crystal  symmetry  theory  energy of cohesion [eV/atom]
Y2Zr2AlSb  I4mm  ML-r2SCAN meta-GGA  4.91
orthorhombic BMgZnO4  Imma  ML-r2SCAN meta-GGA  5.10
monoclinic ZnCuSiGe2Te8Se4  Cm  ML-r2SCAN+rVV10  3.10
AgScTlSe4  Imma  ML-r2SCAN meta-GGA  3.46
cubic LaTlInGe  Fm-3m  ML-r2SCAN+rVV10  3.78
Mg3Al8Fe2As4Rh  Pmmn  ML-r2SCAN meta-GGA  3.76
monoclinic AgNbTiO5  C2/c  ML-r2SCAN meta-GGA  6.03
Hf11Nb5N16  I4mm  ML-r2SCAN meta-GGA  7.31
orthorhombic Ca2Sc5In4Ir4Rh4  Cmce  ML-r2SCAN meta-GGA  5.24
monoclinic Fr4SnGeS6  Cm  ML-r2SCAN+rVV10  3.61
B2Ti4Pt3  P-3m1  ML-r2SCAN meta-GGA  6.29
Ba6PdF12  R-3  ML-r2SCAN meta-GGA  5.10
orthorhombic Zn8Cr3NiRh9S2  Pmm2  ML-r2SCAN meta-GGA  3.92
Y3Cu4As4  Immm  ML-r2SCAN meta-GGA  4.45
Ti6InZr  Pm-3  ML-r2SCAN meta-GGA  4.55
monoclinic Rb2LaYTe2Se2  P2_1  ML-r2SCAN+rVV10  4.43
tetragonal TaAgAu4  P4/mmm  ML-r2SCAN meta-GGA  4.16
Sr2Ni12Ag2SnSb4  I-4m2  ML-r2SCAN meta-GGA  3.96
orthorhombic Ra5HfO8  P2_12_12  ML-r2SCAN+rVV10  5.54
monoclinic Cr5FeSi3P4  P2_1/c  ML-r2SCAN meta-GGA  4.19
rhombohedral Li2PbSnCl6  R3  ML-r2SCAN+rVV10  3.39
hexagonal Ca3InO2  P6_3/mmc  ML-r2SCAN meta-GGA  4.61
triclinic C8H6F3N5O2  P-1  ML-r2SCAN+rVV10  4.92
Ca2Sc10NiRh4  P2  ML-r2SCAN meta-GGA  4.71
hexagonal Hf9Mn8Se6S10  P6_3/mmc  ML-r2SCAN meta-GGA  5.21
cubic BiCoS  P2_13  ML-r2SCAN+rVV10  3.78
Ag16Mg8Ge7SiO32  I-4  ML-r2SCAN meta-GGA  4.36
Ca6Ag3Ge5  Cm  ML-r2SCAN meta-GGA  3.47
monoclinic Ni7Au3  C2/m  ML-r2SCAN meta-GGA  4.21
orthorhombic BMoOF  Fmmm  ML-r2SCAN meta-GGA  5.61
Th2Cr3GaFeN4  Pm-3m  ML-r2SCAN meta-GGA  5.41
Ce3OCl3  P21/m  ML-r2SCAN meta-GGA  5.14